| Compound | Space group | System | Functional | Remark | Result |
|---|---|---|---|---|---|
| In<sub>2</sub>(CN<sub>2</sub>)<sub>3</sub> | R-3c | - | ML-r²SCAN | - | optical dielectric constant 3.8 |
| CdVO3 | Pnma | (100) surface | ML-RPBE | - | RPBE-calculated hydrogen adsorption energy ΔE_H* -0.2 eV |
| amorphous Al81Sc13Si6 oxide | - | - | ML-r²SCAN | a learned potential made the glass | dielectric constant κ (static) 9 |
| Pt<sub>2</sub>In<sub>3</sub> | P-3m1 | - | ML-r²SCAN | without LO-TO splitting | highest phonon wavenumber at q = 0 (without LO–TO splitting) 171 cm⁻¹ |
| non-crystalline In<sub>0.84</sub>Sn<sub>0.09</sub>Ga<sub>0.07</sub>O<sub>1.545</sub> | - | - | ML-r²SCAN+rVV10 | a learned potential made the glass | Young's modulus 111 GPa |
| SrY<sub>2</sub>S<sub>4</sub> | Pnma | N substitutional on S (NS), in the growth that favours it most | ML-r²SCAN with HSE06 band edges | further charges may be stable | defect formation energy with E<sub>F</sub> halfway between the VBM and CBM 1.7 eV |
| amorphous Sr41As37Mg22 oxynitride with 23% N | - | - | an ML model of a learned potential | - | density 4.1 g cm⁻³ |
| KVO<sub>3</sub> (potassium metavanadate) | R3c | (11-20) surface | ML-r²SCAN+rVV10 | - | specific surface energy 0.7 J m⁻² |
| SiTe<sub>8</sub>Se<sub>7</sub>O<sub>32</sub> | Fmmm | - | ML-r²SCAN | - | hole effective mass m<sub>h</sub>* 2.4 m0 |
| CuI(10-10) [P6<sub>3</sub>mc] contacted by Ni<sub>3</sub>Sn<sub>4</sub>(100) [C2/m] | - | - | ML-r²SCAN+rVV10 with HSE06 band edges | this method failed a lab check | electron barrier height 1.8 eV |
| non-crystalline Se<sub>73</sub>Ge<sub>15</sub>Si<sub>12</sub> | - | - | ML-r²SCAN+rVV10 | a learned potential made the glass | Young's modulus 12 GPa |
| RhSn on BeTe(001) | - | - | ML-r²SCAN | - | interfacial energy 0.9 J m⁻² |
| CoPdPt2 | P4/mmm | - | ML-r²SCAN | - | incompressibility 224 GPa |
| InN(11-20) [P6<sub>3</sub>mc] covered by RuSi(100) [P2<sub>1</sub>3] | - | - | ML-r²SCAN+rVV10 with HSE06 band edges | - | valence band offset ΔE<sub>v</sub> (positive if lower in InN) 1.1 eV |
| Y<sub>8</sub>Te<sub>9</sub>O<sub>3</sub> | P4<sub>1</sub> | - | ML-r²SCAN | - | ε<sub>∞</sub> (r2SCAN) 8 |
| β-Al<sub>0.5</sub>In<sub>0.25</sub>Ga<sub>1.25</sub>O<sub>3</sub>–β-Al<sub>1.25</sub>In<sub>0.25</sub>Ga<sub>0.5</sub>O<sub>3</sub> heterointerface grown on β-Al<sub>0.25</sub>In<sub>0.25</sub>Ga<sub>1.5</sub>O<sub>3</sub>(−201) | - | - | an ML model of a dielectric-dependent hybrid + spin-orbit coupling | this method failed a lab check | conduction band offset ΔE<sub>c</sub> (positive if lower in β-Al<sub>0.5</sub>In<sub>0.25</sub>Ga<sub>1.25</sub>O<sub>3</sub>) 0.5 eV |
| Mn<sub>2</sub>NiRh<sub>9</sub> | P4/mmm | - | ML-r²SCAN | - | estimated band-gap energy 0.0 eV |
| LaPd<sub>2</sub>Ge | Pnma | (100) surface | ML-RPBE | - | RPBE-calculated hydrogen adsorption energy ΔE_H* -0.2 eV |
| β-Ga<sub>2</sub>O<sub>3</sub>–β-Al<sub>1.25</sub>Ga<sub>0.75</sub>O<sub>3</sub> heterointerface grown on β-Y<sub>2</sub>O<sub>3</sub>(010) | - | - | an ML model of a dielectric-dependent hybrid + spin-orbit coupling | this method failed a lab check | valence band offset ΔE<sub>v</sub> (positive if lower in β-Al<sub>1.25</sub>Ga<sub>0.75</sub>O<sub>3</sub>) 0.1 eV |
| Lu(SeO<sub>3</sub>)F | P2<sub>1</sub>/c | - | ML-r²SCAN | without LO-TO splitting | highest phonon wavenumber at q = 0 (without LO–TO splitting) 843 cm⁻¹ |
| amorphous HfO2 on 3C-SiC | - | - | ML-r²SCAN with hybrid band edges | a learned potential made the glass; this method failed a lab check | electron barrier height 2.4 eV |
| SiO<sub>2</sub>/HfO<sub>2</sub> (amorphous, oxide dipole layer with Ac/V = 50/50, Ac + V dose: 3.6×10¹⁴ atoms/cm²) | - | - | ML-r²SCAN | a learned potential made the glass; this method failed a lab check; the HfO2 is largely crystalline | threshold voltage shift -0.41 V |
| Sr<sub>2</sub>BC | C2/m | (401) surface | ML-r²SCAN | - | work function Φ 2.7 eV |
| Lu<sub>2</sub>ZnO<sub>4</sub> | C2/m | - | ML-r²SCAN | - | directionally averaged lattice thermal conductivity κ<sub>l</sub> at 300 K for a monoisotopic composition (Peierls–Boltzmann equation, r2SCAN) 4 W/m-K |